sodium hexafluoroniobate(V) [Fm3̄m], (100)-oriented surface
functional: ML-DFT (r2SCAN)
ionization energy: 10.27 eV

K3ZrAl2P3O14 [P3], (10-10) surface
functional: ML-DFT (r2SCAN)
ionization energy: 5.96 eV

NaErZr₂O₆ [C2], (100)-oriented surface
functional: ML-r2SCAN+rVV10
remark: 4f levels left out
ionization energy: 5.29 eV

Rb₃ZnTeP₃S₉ [P4₂/nmc], (110)-oriented surface
functional: ML-r2SCAN+rVV10
ionization energy: 4.84 eV

Ra₂CdNpO₆ [Fm3̄m], (110)-oriented surface
functional: ML-DFT-PBEsol
ionization energy: 4.94 eV

Tl₂Ta₂O(PO₄)₂ [P2₁2₁2], (100)-oriented surface
functional: ML-DFT (r2SCAN)
ionization energy: 5.95 eV

RbNaTa₂Te₂O₁₂ [P312], (0001)-oriented surface
functional: ML-DFT (r2SCAN)
ionization energy: 5.83 eV

Al₄TeP₃Se₄ [P1], (001)-oriented surface
functional: ML-r2SCAN+rVV10
ionization energy: 5.32 eV

CaZnCl4 [I41cd], (100) surface
functional: ML-r2SCAN+rVV10
ionization energy: 7.79 eV

C₁₀H₈N₂O₄ [P2₁], (102)-oriented surface
functional: ML-r2SCAN+rVV10
ionization energy: 5.98 eV

MgNiV2O7 [P21/c], (110) surface
functional: ML-r2SCAN+U
ionization energy: 7.89 eV

Ba₈CeLu₂Nb₂VO₁₉ [P1̄], (001)-oriented surface
functional: ML-r2SCAN+U
ionization energy: 1.65 eV